Surrogate-model predictions

Within ML-predicted r2SCAN+rVV10, a Pm3̄m TbZn(111)/F4̄3m BN(110) junction (remark: this method failed a lab check: work of separation) is found to have a work of separation W_sep of 1.79 J m-2.

Within ML-predicted r2SCAN+rVV10, Pbca ZnSb(100) on Fm-3m NaCl(110) is found to have a work of separation W_sep of 0.18 J m-2.